# Surrogate-model predictions for possibly hypothetical materials (not calculations)

## LiBa₈Al₁₂AsO₂₄ in P4̄3m, #215, lithium-on-aluminum antisite defect, in the growth that favours it most
ML-r²SCAN with HSE06 band edges results
remark: further charges may be stable
formation energy with the Fermi level at midgap: 1.01 eV

## Pm-3m ScAl3(100) on I-42m Cu2ZnGeSe4(001)
ML-r²SCAN+rVV10 with HSE06 band edges results
remark: this method failed a lab check
Ec − EF at the interface: 0.18 eV

## La(CN₂)F in P2₁/m, #11
ML-r2SCAN meta-GGA results
hole effective mass: 1.30 m_0

## rhombohedral MoS₂(0001) grown on LaOF(001)
ML-r²SCAN+rVV10 results
remark: this method failed a lab check
work of separation W_sep: 0.35 J/m2

## aluminum zirconium nitride Al₂ZrN₃ in P6̄m2, #187
ML-r2SCAN meta-GGA results
compression modulus: 223 GPa

## Zr-Bi compound Zr₅Bi in P6̄2m, #189, (101̄2) slab
ML-r2SCAN meta-GGA results
WF: 3.46 eV

## C15H8F2O in Pmn21, La on H's site
ML-HSE06 hybrid DFT results
remark: further charges may be stable
(+/0) level relative to the valence band maximum: 1.80 eV

## RbF(100) grown on SrZn₂As₂(0001)
ML-r²SCAN+rVV10 results
remark: this method failed a lab check
work of separation W_sep: 0.45 J/m2